Machine-learning estimates.

According to ML-r2SCAN+rVV10, Pb(001) on SrHfO3(001) (orthorhombic perovskite structure) (remark: this method failed a lab check) has an interfacial work of separation of 0.55 J/m^2.
At the ML-r²SCAN level, Pb3TiO6 in Cmc21 shows a hole effective mass mp* of 2.15 m0.